At the ML model of a dielectric-dependent hybrid with spin–orbit coupling level, β-Al1.25In0.25Ga0.5O3/β-AlInxGa1−xO3 (x = 0.5) on β-Ga2O3(001) (remark: this method failed a lab check) shows a hole barrier from the first layer into the second of -0.27 eV. At the ML-r²SCAN+rVV10 level, a-Al–Si–Zr–O–N (31 at.% Al, 6.7 at.% Si, 4.2 at.% Zr, 37.8 at.% O and 20.3 at.% N) (remark: a learned potential made the glass) shows a Young's modulus of 173 GPa. According to ML-r²SCAN, Nb5CuBO2 in R3 has a shear modulus of 100 GPa. According to ML-r²SCAN, a dilute Ga solute in Sc in P63/mmc has a heat of solution from its element of -1.26 eV. According to ML-r²SCAN+rVV10, Pm-3n Nb3Au(111) on an I-42d zinc tin arsenide (100) substrate (remark: this method failed a lab check) has a work of separation of 3.04 J/m². According to ML-r²SCAN, the (112) surface of Pd3TaIr4 in P4/mmm has a work function of 5.15 eV. At the ML-r²SCAN with HSE06's shift level, a-Ta–Te–Bi–Ge–O (12.5 at.% Ta, 11.6 at.% Te, 5.5 at.% Bi, 2.6 at.% Ge and 67.8 at.% O) (remark: a learned potential made the glass; this method failed a lab check) shows a predicted Tauc gap of 3.98 eV. According to ML-HSE06 with spin–orbit coupling, GaAs1−xPx (x = 0.625)/Al0.875Ga0.125As0.25Sb0.75 on GaSb(001) (remark: this method failed a lab check) has a hole barrier from the first layer into the second of 0.11 eV.